Machine-learning estimates, not calculations

At the ML-predicted HSE06 level, a Si atom occupying a Hf site next to an extra, interstitial Na atom in monoclinic HfO2 (space group P21/c) shows an energy released by the reaction Si_Hf(-1) + Na_i(+1) → Si_Hf–Na_i(0) of 1.07 eV.